RbNdPdO$_{3}$ (rubidium neodymium palladium oxide) (C2/m, monoclinic) by ML-r2SCAN (remark: without LO-TO splitting) => maximum zone-center phonon frequency (no LO-TO splitting) 642 1/cm
In$_{31}$RuO$_{32}$ (indium ruthenium oxide) (I4mm, tetragonal) by ML-r2SCAN (remark: without LO-TO splitting) => maximum zone-center phonon frequency (no LO-TO splitting) 604 1/cm
Rh3C (Immm) by ML-r2SCAN+rVV10 (remark: without LO-TO splitting) => maximum zone-center phonon frequency (no LO-TO splitting) 572 1/cm
CaCr2F10 (R3m) by ML-r2SCAN+U (remark: without LO-TO splitting) => maximum zone-center phonon frequency (no LO-TO splitting) 742 1/cm
CaSb$_{3}$(PO$_{4}$)$_{6}$ (R3, rhombohedral) by ML-r2SCAN (remark: without LO-TO splitting) => maximum zone-center phonon frequency (no LO-TO splitting) 1234 1/cm
In$_{2}$(GeN$_{2}$)$_{3}$ (R$\bar{3}$c, rhombohedral) by ML-r2SCAN (remark: without LO-TO splitting) => maximum zone-center phonon frequency (no LO-TO splitting) 859 1/cm
Ba$_{4}$FeRuO$_{8}$ (barium iron ruthenium oxide) (Cmmm, orthorhombic) by ML-r2SCAN+U (remark: without LO-TO splitting) => maximum zone-center phonon frequency (no LO-TO splitting) 671 1/cm
Fe$_{4}$Co$_{21}$Bi$_{3}$O$_{42}$ (iron cobalt bismuth oxide) (P6$_{3}$/mmc, hexagonal) by ML-r2SCAN+U (remark: without LO-TO splitting) => maximum zone-center phonon frequency (no LO-TO splitting) 768 1/cm
C$_{4}$H$_{10}$CdCl$_{4}$F$_{6}$N$_{2}$ (C2/c, monoclinic) by ML-r2SCAN+rVV10 (remark: without LO-TO splitting) => maximum zone-center phonon frequency (no LO-TO splitting) 3370 1/cm
Ba$_{2}$Ti$_{3}$O$_{8}$ (barium titanium oxide) (C2/m, monoclinic) by ML-PBE0 (remark: without LO-TO splitting) => maximum zone-center phonon frequency (no LO-TO splitting) 695 1/cm
TiHg$_{2}$PtO$_{6}$ (titanium mercury platinum oxide) (P$\bar{1}$, triclinic) by ML-r2SCAN (remark: without LO-TO splitting) => maximum zone-center phonon frequency (no LO-TO splitting) 726 1/cm
Ag$_{2}$S$_{3}$O$_{6}$ (C2/c, monoclinic) by ML-r2SCAN+D4 (remark: without LO-TO splitting) => maximum zone-center phonon frequency (no LO-TO splitting) 1155 1/cm
Pb15NiS48 (P1) by ML-r2SCAN+rVV10 (remark: without LO-TO splitting) => maximum zone-center phonon frequency (no LO-TO splitting) 580 1/cm
Tl$_{9}$V$_{5}$ZnSe$_{12}$O$_{6}$ (P2$_{1}$, monoclinic) by ML-r2SCAN (remark: without LO-TO splitting) => maximum zone-center phonon frequency (no LO-TO splitting) 842 1/cm
Ag3AsS3 (R3c) by ML-r2SCAN (remark: without LO-TO splitting) => maximum zone-center phonon frequency (no LO-TO splitting) 360 1/cm
Li$_{2}$PoO$_{3}$ (C2/c, monoclinic) by ML-r2SCAN+rVV10 (remark: without LO-TO splitting) => maximum zone-center phonon frequency (no LO-TO splitting) 674 1/cm
Ca5DyTi2RhO12 (R-3c) by ML-r2SCAN (remark: without LO-TO splitting) => maximum zone-center phonon frequency (no LO-TO splitting) 756 1/cm
Rh$_{2}$HfSi (rhodium hafnium silicide) (Fm$\bar{3}$m, cubic) by ML-r2SCAN (remark: without LO-TO splitting) => maximum zone-center phonon frequency (no LO-TO splitting) 230 1/cm
LiCrSiO$_{4}$ (Cmcm, orthorhombic) by ML-r2SCAN+U (remark: without LO-TO splitting) => maximum zone-center phonon frequency (no LO-TO splitting) 1004 1/cm
Fr$_{2}$CuCl$_{4}$ (francium copper chloride) (P4$_{2}$mc, tetragonal) by ML-r2SCAN+rVV10 (remark: without LO-TO splitting) => maximum zone-center phonon frequency (no LO-TO splitting) 293 1/cm
Ta$_{2}$SbPt$_{6}$S$_{12}$O$_{6}$ (P$\bar{1}$, triclinic) by ML-r2SCAN+rVV10 (remark: without LO-TO splitting) => maximum zone-center phonon frequency (no LO-TO splitting) 758 1/cm
CuInP$_{4}$ (copper indium phosphide) (F222, orthorhombic) by ML-r2SCAN+rVV10 (remark: without LO-TO splitting) => maximum zone-center phonon frequency (no LO-TO splitting) 455 1/cm
CaMgCl$_{4}$ (calcium magnesium chloride) (P2$_{1}$/c, monoclinic) by ML-r2SCAN (remark: without LO-TO splitting) => maximum zone-center phonon frequency (no LO-TO splitting) 334 1/cm
Sr$_{2}$ZrSnGe$_{2}$O$_{10}$ (P2$_{1}$/c, monoclinic) by ML-HSE06 (remark: without LO-TO splitting) => maximum zone-center phonon frequency (no LO-TO splitting) 867 1/cm